formula; space group; theory; remark; result
Na24Er7InBr48; P-1; ML-r²SCAN+rVV10; -; hole mass 9.0 m_e
Ca2AgIn; Fm-3m; ML-r²SCAN; -; plasma frequency 5.22 eV
NaLi3(NH2)4; I-4; ML-r²SCAN; -; static dielectric constant 5.73
LiPa3O8; Pm-3m; ML-r²SCAN; -; electron effective mass 5.2 electron masses
amorphous Ge50B13Sb5S32; -; ML-r²SCAN+rVV10; a learned potential made the glass; formation energy -0.10 eV/atom
Ba2MnIrIn4; I-42m; ML-r²SCAN; -; plasma frequency 2.67 eV
Pa-3 CuS2(110) on P42/mnm SnO2(100); -; ML-r²SCAN+rVV10 with HSE06 band edges; this method failed a lab check; electron barrier -0.12 eV
β-Ga2O3(001)–V3Si interface; -; ML-r²SCAN with HSE06 band edges; this method failed a lab check; electron barrier 0.06 eV